Estimated by a model fitted to DFT

When the YZn(100)/WSi2(001) interface is calculated with estimated r2SCAN+rVV10, the work per unit area to separate the interface into two free surfaces is 3.76 J/m^2.
When Pd(001) on C-ended Ti3AlC(111) (antiperovskite structure) is calculated with estimated r2SCAN+rVV10 (remark: this method has passed no lab check, and failed one on pairs that react), the reversible work per unit area to separate the interface into two free surfaces is 4.54 J/m^2.
We ran estimated r2SCAN+rVV10 on Pm-3m HoTl(100) on Im-3m V(100) and found that its work per unit area to separate the interface into two free surfaces is 3.17 J/m^2.
When I4/m Nb5Te4(110) on Pm-3m LaZn(100) is calculated with estimated r2SCAN+rVV10, the work per unit area to separate the interface into two free surfaces is 1.59 J/m^2.
We ran estimated r2SCAN+rVV10 on C2/m As2Te3(201) on R-3m SrCN2(01-12) and found that its work per unit area to separate the interface into two free surfaces is 0.25 J/m^2.
We ran estimated r2SCAN+rVV10 on the LiGa(110)/KAgO(101) interface (remark: this method failed a lab check: work of separation) and found that its work per unit area to separate the interface into two free surfaces is 0.74 J/m^2.
When Pnma PdSi(111) on Pm-3m ZrRu(100) is calculated with estimated r2SCAN+rVV10, the work per unit area to separate the interface into two free surfaces is 5.01 J/m^2.
We ran estimated r2SCAN+rVV10 on the AuSn(10-11)/CaO(100) interface (remark: this method failed a lab check: work of separation) and found that its work per unit area to separate the interface into two free surfaces is 0.8 J/m^2.
When the MnGa(001)/PdTe(10-10) interface is calculated with estimated r2SCAN+rVV10, the work per unit area to separate the interface into two free surfaces is 2.34 J/m^2.
When the Pt(111)–TaN-terminated TaN(11−21) (ε-TaN type) interface is calculated with estimated r2SCAN+rVV10 (remark: this method has passed no lab check, and failed one on pairs that react), the reversible work per unit area to separate the interface into two free surfaces is 3.84 J/m^2.
When the K3Sb(10-10)/SrNiF6(11-20) interface is calculated with estimated r2SCAN+rVV10, the work per unit area to separate the interface into two free surfaces is 1.87 J/m^2.
When the Mo3Ge(111)/LaMg2(111) interface is calculated with estimated r2SCAN+rVV10, the work per unit area to separate the interface into two free surfaces is 2.98 J/m^2.
We ran estimated r2SCAN+rVV10 on P-31m Ta2N(0001) on Pm-3m LaCd(111) and found that its work per unit area to separate the interface into two free surfaces is 2.81 J/m^2.
When the Y(0001)–wolframite-type InTaO4(−111) interface is calculated with estimated r2SCAN+rVV10 (remark: this method failed a lab check: a work of adhesion's change between two substrates), the reversible work per unit area to separate the interface into two free surfaces is 3.63 J/m^2.
When the HfGeTe4(010)/cubic PbTiO3(110) interface is calculated with estimated r2SCAN+rVV10, the work per unit area to separate the interface into two free surfaces is 0.33 J/m^2.
When the Pt3Sn(111)–molybdenum disilicide-type WSi2(101) interface is calculated with estimated r2SCAN+rVV10 (remark: this method has passed no lab check, and failed one on pairs that react), the reversible work per unit area to separate the interface into two free surfaces is 3.3 J/m^2.
We ran estimated r2SCAN+rVV10 on the TmOI(001)/HfSiO4(101) interface and found that its work per unit area to separate the interface into two free surfaces is 0.37 J/m^2.
We ran estimated r2SCAN+rVV10 on the Ti3SiC2(10-12)/Ti3AlC(100) interface and found that its work per unit area to separate the interface into two free surfaces is 3.83 J/m^2.
When the AlB2-type YSi2(10-10)/VB2(10-11) interface is calculated with estimated r2SCAN+rVV10, the work per unit area to separate the interface into two free surfaces is 2.33 J/m^2.
When Fd-3m C(100) on Pmmn CrSBr(001) is calculated with estimated r2SCAN+rVV10, the work per unit area to separate the interface into two free surfaces is 0.71 J/m^2.
When the ScSi(001)/ZnCN2(110) interface is calculated with estimated r2SCAN+rVV10 (remark: this method failed a lab check: work of separation), the work per unit area to separate the interface into two free surfaces is 1.11 J/m^2.
When the FePt(001)/CoSi2(110) interface is calculated with estimated r2SCAN+rVV10, the work per unit area to separate the interface into two free surfaces is 4.34 J/m^2.
When the PbS(111)/K2SO4(001) interface is calculated with estimated r2SCAN+rVV10, the work per unit area to separate the interface into two free surfaces is 0.42 J/m^2.
When P21/m Ir4Si5(001) on Fm-3m Th(100) is calculated with estimated r2SCAN+rVV10, the work per unit area to separate the interface into two free surfaces is 3.31 J/m^2.
When the Ta2C(0001)/Ti5Al2C3(0001) interface is calculated with estimated r2SCAN+rVV10, the work per unit area to separate the interface into two free surfaces is 5.43 J/m^2.
When the YSi(010)/ThS2(001) interface is calculated with estimated r2SCAN+rVV10 (remark: this method failed a lab check: work of separation), the work per unit area to separate the interface into two free surfaces is 1.46 J/m^2.
When the Zr2Si(101)/Ti5Al2C3(0001) interface is calculated with estimated r2SCAN+rVV10, the work per unit area to separate the interface into two free surfaces is 3.45 J/m^2.
We ran estimated r2SCAN+rVV10 on the MgTe2(100)/CaSO4(010) interface and found that its work per unit area to separate the interface into two free surfaces is 0.46 J/m^2.
When the HoTl(100)/Y2C3(100) interface is calculated with estimated r2SCAN+rVV10, the work per unit area to separate the interface into two free surfaces is 2.73 J/m^2.
We ran estimated r2SCAN+rVV10 on the MoGe2(001)/CaMg2N2(0001) interface (remark: this method failed a lab check: work of separation) and found that its work per unit area to separate the interface into two free surfaces is 2.17 J/m^2.
When the Ce(111)–orthorhombic perovskite-type CaSnO3(001) interface is calculated with estimated r2SCAN+rVV10 (remark: this method failed a lab check: a work of adhesion's change between two substrates), the reversible work per unit area to separate the interface into two free surfaces is 3.75 J/m^2.
We ran estimated r2SCAN+rVV10 on the La(111)–antifluorite-type Li2O(110) interface (remark: this method failed a lab check: a work of adhesion's change between two substrates) and found that its reversible work per unit area to separate the interface into two free surfaces is 1.08 J/m^2.